Estimates, from a fitted model

For each compound: ML-estimated energy gap [eV]; ML-estimated static dielectric constant; ML-estimated melting point T_m [K]; ML-estimated Youngs modulus [GPa]; ML-estimated compression modulus [GPa]
Na5PS4Fe2I6 2.10 7.4 777 19.6 18.2
CrPd3Se4Cl 0.96 11.4 1051 48.0 37.9
AgAl0.06Ga0.94O2 2.61 10.9 1574 129 164
Cu2Sn0.6Si0.4S3 1.41 11.4 1143 77 76
Be0.99V2Zn0.01Cu2O8 2.08 9.3 1380 104 78
HgAg2Br4 2.62 9.0 545 14.5 18.0
Al1.98In0.02O3 8.21 10.2 2172 393 241
Rb0.98K0.02F 10.09 6.2 1041 33.6 27.7
Pr(ScS2)3 1.80 20.5 1764 99 83
Cd0.1Zn0.9SnF6 6.47 5.9 1061 53 19.4
Na0.99Cr1.52Ti0.48O4 1.92 12.3 1813 169 128
RbCdSb0.9Ga0.1Se3 1.77 13.0 895 27.3 19.1
Ba2O18P4Se3 5.26 8.9 1052 65 42.0
Cu2Mo3O8 0.56 18.9 1439 186 193
Ag2CoGe3S8 2.11 9.3 980 47.2 37.5
KSbTe2 0.50 37.8 913 33.5 24.1